# Properties predicted by machine learning (not calculations)

[ML-r²SCAN+U] Rb₂Pt₂O₅ [P4/mmm]: bulk modulus B0 = 61 GPa
[ML-r2SCAN] Co₃Ni₂Pt₄ [C2/m]: bulk modulus B0 = 227 GPa
[ML-PBEsol] Mn₇GaCo₈Cu [R3̄m]: bulk modulus B0 = 228 GPa
[ML-r2SCAN] Gd₆Zn₂Co₈Ni₁₂Hg₃ [Cmmm]: bulk modulus B0 = 116 GPa
[ML-r²SCAN+U] Li₃PO₄ [Pmn2₁]: bulk modulus B0 = 79 GPa
[ML-r2SCAN] La₂Ni₈RhAl [Cmmm]: bulk modulus B0 = 142 GPa
[ML-r2SCAN] Y₂IrO₆ [P321]: bulk modulus B0 = 128 GPa
[ML-r2SCAN] ordered CaIn₄.₅Ga₀.₅ [P4/mmm]: bulk modulus B0 = 42 GPa